YScPdZn in P4mm, Sc and Pd on each other's sites, charge: 0
functional: ML-r²SCAN
energy cost of swapping two nearby atoms: 1.50 eV

monoclinic Y7ScO12 in C2/c, no. 15, paired Sc-on-Y and Y-on-Sc antisites, charge: 0
functional: ML-r²SCAN
energy cost of swapping two nearby atoms: 0.00 eV

ZrAuAl in P63/mmc, Al and Au on each other's sites, charge: 0
functional: ML-r²SCAN
energy cost of swapping two nearby atoms: 0.60 eV

V5PtZn2 in P-4m2, Zn and Pt on each other's sites, charge: 0
functional: ML-r²SCAN
energy cost of swapping two nearby atoms: 0.18 eV